Estimates, from a fitted model

Columns: ML-estimated refractive index; ML-estimated bandgap [electron volts]; ML-estimated coefficient of thermal conductivity [W/(m K)]; ML-estimated enthalpy of formation [eV per atom]; ML-estimated Young modulus [GPa]
Cs$_{2}$PbO$_{2}$: 2.01 2.51 0.78 -1.37 25
Se$_{3}$O: 2.61 2.15 1.62 -0.25 25
Sr$_{2}$Eu$_{4}$GeSe$_{10}$: 2.60 1.38 0.83 -1.77 57
GeNb3H19: 2.11 3.90 6.2 0.06 43
cubic K$_{2}$Ni$_{2}$(SeO$_{4}$)$_{3}$ [P2$_{1}$3]: 1.68 3.61 2.59 -1.23 62
monoclinic Na$_{2}$MgTe$_{2}$H$_{8}$O$_{12}$ [P2$_{1}$/c]: 1.65 4.21 1.74 -1.43 77
Ga$_{4}$Cd$_{3}$O$_{9}$: 1.96 3.14 9.0 -1.91 130
TlAg(CO)2: 2.17 2.70 1.14 -0.47 34
rhombohedral Ca$_{3}$CuPtO$_{6}$ [R$\bar{3}$c]: 2.11 1.82 1.91 -2.19 150
Pr$_{3}$Sc$_{3}$Ag$_{4}$S$_{2}$O$_{15}$: 2.01 3.23 1.20 -2.54 100
Cs$_{4}$FN: 2.10 1.37 0.495 -0.98 14
BaSr6Bi10O22: 2.29 2.90 1.00 -1.97 62
Al2SiO2.9F3.1H0.09: 1.54 9.40 8.9 -3.54 210
Na$_{4}$CrF$_{7}$: 1.37 4.47 2.10 -3.06 62
Ca$_{6}$ZnSi$_{2}$TeO$_{14}$: 1.73 4.87 1.45 -2.96 110
RbZnCl$_{3}$: 1.61 6.17 0.72 -1.84 20
SiAg$_{6}$SeO$_{8}$: 2.10 1.66 1.21 -0.90 59
GeAs2H8F6: 1.55 5.76 1.57 -1.17 19
KYb(TeO$_{4}$)$_{2}$: 1.82 3.44 3.36 -1.95 100
K$_{0.83}$Na$_{0.17}$FeS$_{2}$O$_{8}$: 1.69 2.56 3.25 -1.77 65
Cs$_{0.2}$K$_{0.8}$CdCl$_{3}$: 1.68 4.94 0.73 -1.76 27
Ba2Ni3O5: 2.17 2.18 3.59 -1.94 110
K$_{3}$WO$_{8}$: 1.65 3.68 1.24 -1.43 37
Ca2CCl2O3: 1.64 6.29 2.26 -2.58 47
DyGaS$_{3}$: 2.47 2.69 1.52 -1.64 78
(NH$_{4}$)$_{2}$SnBr$_{6}$: 1.82 2.87 1.07 -0.61 16
K$_{2}$BaS$_{2}$O$_{14}$H$_{12}$: 1.48 6.84 0.87 -1.53 27
Y$_{0.6}$La$_{0.4}$Br$_{3}$: 1.94 4.96 0.66 -2.25 30
Na$_{2}$CoF$_{4}$: 1.38 4.68 2.53 -2.72 71
Pr$_{2}$SCl$_{4}$: 2.04 4.42 0.97 -2.62 55
CdNi$_{2}$F$_{6}$: 1.54 5.75 4.16 -2.29 100
Rb2Zn2Cr3O12: 1.88 2.20 1.68 -1.86 42